Slide 4: STb5In3 at a glance
ML-estimated mean atomic volume: 26.1 Å³ per atom
Slide 4: HoGeTe3 at a glance
ML-estimated thermal conductivity: 1.12 W/m·K
Slide 4: K2LiNdMo3O12 at a glance
ML-estimated mean atomic volume: 16.14 Å³ per atom
Slide 4: CuBiSBr2 at a glance
ML-estimated thermal conductivity: 0.78 W/m·K
Slide 4: Sr3YIr2O9 [P63/mmc] at a glance
ML-estimated unit-cell parameter a: 5.801 Å
Slide 4: CsSeSiN at a glance
ML-estimated melting point T_m: 1000 K
Slide 4: InP0.08As0.92O4 at a glance
ML-estimated fundamental band gap: 4.28 eV
Slide 4: BaNd2MnTe5 at a glance
ML-estimated thermal conductivity: 0.499 W/m·K
Slide 4: Fd-3m Tb2Ti1.8Zr0.2O7 at a glance
ML-estimated fundamental band gap: 3.55 eV
Slide 4: platinum difluoride at a glance
ML-estimated enthalpy of formation ΔH_f: -1.2 eV/atom
Slide 4: Sr0.9Hg0.1Fe2S4 at a glance
ML-estimated fundamental band gap: 2.47 eV
Slide 4: Ir23B6 at a glance
ML-estimated elastic constant C44: 113 GPa